Q: What does ML-r2SCAN give for tetragonal As1 Pd9 Si2 (P4/mmm, No. 123)?
A: The total solar absorptance of an opaque surface is 37.9 %.

Task: estimate the ML-r2SCAN result for tetragonal Ga1 Pd2 Pt9 (P4/mmm, No. 123).
Answer: total solar absorptance of an opaque surface 24.7 %

Q: What does ML-r2SCAN give for cubic La4 Sb1 (Pm-3m, No. 221)?
A: The total solar absorptance of an opaque surface is 32.0 %.

Task: estimate the ML-r2SCAN result for orthorhombic Mn5 W1 (Cmmm, No. 65).
Answer: total solar absorptance of an opaque surface 42.9 %

Q: What does ML-r2SCAN give for tetragonal Cu1 Ga1 Si1 (P4/nmm, No. 129)?
A: The total solar absorptance of an opaque surface is 28.2 %.

Q: What does ML-r2SCAN+rVV10 give for orthorhombic Hf3 Hg4 S1 Se1 Te11 (Immm, No. 71)?
A: The total solar absorptance of an opaque surface is 54.9 %.

Q: What does ML-r2SCAN give for Y2Al3Ag4 (C2/m)?
A: The total solar absorptance of an opaque surface is 39.9 %.

Task: estimate the ML-r2SCAN result for WCo8 (P4/m).
Answer: total solar absorptance of an opaque surface 35.3 %

Task: estimate the ML-r2SCAN result for PbBi3 (R-3m).
Answer: total solar absorptance of an opaque surface 27.9 %

Task: estimate the ML-r2SCAN result for Sc3Hf3TaO8 (P-6m2).
Answer: total solar absorptance of an opaque surface 58.6 %

Task: estimate the ML-r2SCAN result for tetragonal Ir1 Mn4 Nb2 Pd3 Pt2 (P4/mmm, No. 123).
Answer: total solar absorptance of an opaque surface 39.8 %

Q: What does ML-r2SCAN give for hexagonal In2 Pt3 Sr1 (P6/mmm, No. 191)?
A: The total solar absorptance of an opaque surface is 33.8 %.

Q: What does ML-r2SCAN give for Nb2Ru3 (I4/mmm)?
A: The total solar absorptance of an opaque surface is 38.6 %.

Task: estimate the ML-r2SCAN result for orthorhombic La1 Rh1 Sr3 (F222, No. 22).
Answer: total solar absorptance of an opaque surface 44.1 %

Task: estimate the ML-r2SCAN+rVV10 result for hexagonal Hf1 Sb5 Sc3 (P63/mcm, No. 193).
Answer: total solar absorptance of an opaque surface 44.5 %

Q: What does ML-r2SCAN give for monoclinic Co15 Ga2 Ge3 In5 Mn10 (C2/c, No. 15)?
A: The total solar absorptance of an opaque surface is 47.0 %.